glassy La2O3-SrO-HfO2 (molar ratio 63.9:21.3:14.8)
functional: ML-r2SCAN with HSE06's shift
remark: a learned potential made the glass; this method failed a lab check
predicted Tauc gap: 4.87 eV

glassy HfO2-SiO2-Al2O3 (molar ratio 89.7:7.2:3.1)
functional: ML-r2SCAN with HSE06's shift
remark: a learned potential made the glass; this method failed a lab check
predicted Tauc gap: 5.57 eV

glassy Te39Ag32Zr29
functional: ML-r2SCAN with HSE06's shift
remark: a learned potential made the glass; this method failed a lab check
predicted Tauc gap: 1.56 eV

glassy Ta2O5-PbO-Nb2O5 (molar ratio 77.3:18.2:4.5)
functional: ML-r2SCAN with HSE06's shift
remark: a learned potential made the glass; this method failed a lab check
predicted Tauc gap: 4.46 eV

glassy Na0.6Al0.4O0.53N0.25
functional: ML-r2SCAN with HSE06's shift
remark: a learned potential made the glass; this method failed a lab check
predicted Tauc gap: 3.19 eV

glassy Al2O3–Ta2O5–ZrO2 (56.4 mol% Al2O3, 25.5 mol% Ta2O5, 18.2 mol% ZrO2)
functional: ML-r2SCAN with HSE06's shift
remark: a learned potential made the glass; this method failed a lab check
predicted Tauc gap: 5.00 eV

glassy Al2O3–MgO–TiO2 (46 mol% Al2O3, 39.4 mol% MgO, 14.6 mol% TiO2)
functional: ML-r2SCAN with HSE06's shift
remark: a learned potential made the glass; this method failed a lab check
predicted Tauc gap: 4.48 eV

amorphous As52Te48
functional: ML-r2SCAN with HSE06's shift
remark: a learned potential made the glass; this method failed a lab check
predicted Tauc gap: 0.68 eV

glassy Al2O3–SiO2–Ta2O5 (50.8 mol% Al2O3, 43.8 mol% SiO2, 5.5 mol% Ta2O5)
functional: ML-r2SCAN with HSE06's shift
remark: a learned potential made the glass; this method failed a lab check
predicted Tauc gap: 5.60 eV

glassy Al2O3–Nb2O5–ZrO2 (71.4 mol% Al2O3, 19 mol% Nb2O5, 9.5 mol% ZrO2)
functional: ML-r2SCAN with HSE06's shift
remark: a learned potential made the glass; this method failed a lab check
predicted Tauc gap: 4.46 eV

amorphous Sb10Y19P47Se24
functional: ML-r2SCAN with HSE06's shift
remark: a learned potential made the glass; this method failed a lab check
predicted Tauc gap: 1.49 eV

glassy Al0.59Ti0.41O1.26N0.3
functional: ML-r2SCAN with HSE06's shift
remark: a learned potential made the glass; this method failed a lab check
predicted Tauc gap: 3.71 eV

amorphous Zr64Li26Co10 oxide
functional: ML-r2SCAN with HSE06's shift
remark: a learned potential made the glass; this method failed a lab check
predicted Tauc gap: 4.65 eV

glassy In2O3-Al2O3-ZrO2 (molar ratio 72.5:11:16.5)
functional: ML-r2SCAN with HSE06's shift
remark: a learned potential made the glass; this method failed a lab check
predicted Tauc gap: 2.56 eV

glassy Hf0.84Ge0.1In0.06O1.11N0.57
functional: ML-r2SCAN with HSE06's shift
remark: a learned potential made the glass; this method failed a lab check
predicted Tauc gap: 3.50 eV

glassy SiO2-La2O3 (molar ratio 98:2)
functional: ML-r2SCAN with HSE06's shift
remark: a learned potential made the glass; this method failed a lab check
predicted Tauc gap: 7.11 eV